| crystal | symmetry | system | functional | remark | result |
|---|---|---|---|---|---|
| NbN (100)/monolayer WS2 | - | - | ML-r2SCAN+rVV10 with HSE06 band edges | this method failed a lab check | electron injection barrier 0.24 eV |
| Sc2In3GaS9 | P3m1 | - | ML-r2SCAN | - | εs 12.9 |
| Au4Ba | Pnma, no. 62 | neutral Ba vacancy, Ba-rich chemical potentials | ML-r2SCAN | - | energy of formation 3.65 eV |
| La(111) on VB(101) (CrB structure) | - | - | ML-r2SCAN+rVV10 | this method failed a lab check | separation work 3.11 J m⁻² |